Predictions of a model fitted to DFT for known or invented materials (not first-principles results):

ML-HSE06 run on Tl3NbS4(0 1 3) [Fdd2, #43], from the bulk band edges finished: ionization energy = 5.9 eV